At the ML-PBEsol+SOC level, rhombohedral Ir5Nb3 (R3m) shows an intrinsic resistivity at 300 K of 75 micro-ohm cm.
According to ML-DFT (r2SCAN), the (130) surface plane of orthorhombic FeO5Si2 (Cmcm) has a NH3 adsorption energy (r2SCAN) of -1.32 eV.
At the ML-HSE06+SOC level, Al0.5In0.5P/AlSb0.1875As0.8125 grown on Al0.125Ga0.875P(001) (remark: this method failed a lab check) shows a valence-band offset (In0.5Al0.5P minus AlAs0.8125Sb0.1875) of -0.66 eV.
According to ML-RPBE, the (10-11) surface plane of hexagonal GdLu3 (P6_3/mmc) has an O adsorption energy (RPBE) of -3.58 eV.
According to ML-r2SCAN, quasi-harmonic to first order, tetragonal CoIr4 (I4/m) has a r2SCAN-calculated average linear thermal expansivity at room temperature of 7.2 10⁻⁶/K.
At the ML-r2SCAN+rVV10 level, monoclinic GaNNd2O5Ti (P2_1/m) shows a rigidity modulus of 101 GPa.
According to ML-hybrid DFT (HSE06), rhombohedral Cu3GeMg2 (R-3m) has a predicted band gap of 0.00 eV.
At the ML-r2SCAN with hybrid band edges level, the amorphous Si2Er2O7–4H-SiC interface (remark: a learned potential made the glass; this method failed a lab check; 4f levels left out) shows an electron barrier height of 1.58 eV.